Estimates, from a fitted model

Columns: ML-estimated band gap [eV]; ML-estimated static dielectric constant; ML-estimated bulk modulus B [GPa]
Cd<sub>0.64</sub>Zn<sub>0.36</sub>O: 2.8 14 140
K<sub>0.92</sub>Rb<sub>0.08</sub>Br: 7.1 4.8 15
SrRh2(As2O7)2: 2.2 8 71
As<sub>0.2</sub>P<sub>0.8</sub>: 0.28 13 30
Cd0.59Hg0.5S0.5Se0.41: 1.1 16 50
Mg2.85Ba0.15Sb2: 0.78 25 38
La5NO10: 3.5 19 120
K<sub>1.2</sub>Rb<sub>0.8</sub>S: 2.6 6.5 21